Na8Fe3O12I2 (P6_3/m, #176) | ML-DFT (r2SCAN) | estimated least direct gap with spin-orbit coupling 1.81 eV
BaCdF4 (Cmc2_1, #36) | ML-DFT (r2SCAN) | estimated least direct gap with spin-orbit coupling 4.98 eV
wurtz-stannite Ag2CdSiS4 | ML-GW (G₀W₀@r2SCAN) | estimated least direct gap with spin-orbit coupling 2.39 eV
Te9H11TcSe3 (P-1, #2) | ML-r2SCAN+rVV10 | estimated least direct gap with spin-orbit coupling 0.63 eV
AgZnBSe3 (I2_12_12_1, #24) | ML-hybrid DFT (HSE06) | estimated least direct gap with spin-orbit coupling 2.23 eV
AlTiTeO5F (Ima2, #46) | ML-DFT (r2SCAN) | estimated least direct gap with spin-orbit coupling 3.29 eV
PaV3Ni2O12 (P4/n, #85) | ML-hybrid DFT (HSE06) | estimated least direct gap with spin-orbit coupling 3.63 eV
Ag2HfSeS2 (P2_1, #4) | ML-DFT (r2SCAN) | estimated least direct gap with spin-orbit coupling 1.37 eV
Mg3Al2F12 (P2_1/c, #14) | ML-DFT (r2SCAN) | estimated least direct gap with spin-orbit coupling 7.91 eV
Rb2KYBr6 (P21/c) | ML-hybrid DFT (HSE06) | estimated least direct gap with spin-orbit coupling 5.69 eV
CSeCl (C2/m, #12) | ML-r2SCAN+rVV10 | estimated least direct gap with spin-orbit coupling 1.49 eV
Ta2CuBr2F10 (P1, #1) | ML-hybrid DFT (HSE06) | estimated least direct gap with spin-orbit coupling 3.47 eV
Au2HgSiTe4 (P-1, #2) | ML-r2SCAN+rVV10 | estimated least direct gap with spin-orbit coupling 0.47 eV
Mg9HgGe3I26 (Pbcm, #57) | ML-r2SCAN+rVV10 | estimated least direct gap with spin-orbit coupling 2.16 eV
C16H16N2O3 (P-1, #2) | ML-r2SCAN+rVV10 | estimated least direct gap with spin-orbit coupling 2.63 eV
K8ScTa3Cu4Se16 (C2, #5) | ML-r2SCAN+rVV10 | estimated least direct gap with spin-orbit coupling 1.74 eV
K3Rh2IrSe6 (C2/m, #12) | ML-hybrid DFT (HSE06) | estimated least direct gap with spin-orbit coupling 1.84 eV
Mg2CaI6 (P-31m) | ML-r2SCAN+rVV10 | estimated least direct gap with spin-orbit coupling 3.85 eV
Ca3Th2HfN6 (C2/m, #12) | ML-hybrid DFT (HSE06) | estimated least direct gap with spin-orbit coupling 1.79 eV
HfSn3O8 (Immm, #71) | ML-GW (G₀W₀@r2SCAN) | estimated least direct gap with spin-orbit coupling 4.07 eV
BaTiSe3 (barium titanium selenide) (C2/c, #15) | ML-r2SCAN+rVV10 | estimated least direct gap with spin-orbit coupling 0.29 eV
CsAlSe2 (C2/c, #15) | ML-hybrid DFT (HSE06) | estimated least direct gap with spin-orbit coupling 3.90 eV
Ag(HF2)F4 (C2, #5) | ML-hybrid DFT (HSE06) | estimated least direct gap with spin-orbit coupling 2.58 eV
LiPO3 (lithium metaphosphate) (P2_1, #4) | ML-hybrid DFT (HSE06) | estimated least direct gap with spin-orbit coupling 7.90 eV